{"formula": "Ba3RaLiPu3O12", "sg": "No. 91", "xc": "ML-r2SCAN+U", "enthalpy of formation [eV atom⁻¹]": -3.08}
{"formula": "Zr6Te5Pd", "sg": "No. 129", "xc": "ML-r²SCAN", "shear modulus G [GPa]": 32.3}
{"formula": "cubic Dy2O3 (110) with a hexagonal Er (0001) overlayer", "xc": "ML-r2SCAN+rVV10 with HSE06 band edges", "remark": "this method failed a lab check; 4f levels left out", "n-type barrier height [eV]": 0.85}
{"formula": "monoclinic Sr2B2O5 (101)/cubic Cs2TeCl6 (100)", "xc": "ML-r2SCAN+rVV10 with HSE06 band edges", "valence band offset (Sr2B2O5 relative to Cs2TeCl6) [eV]": -0.33}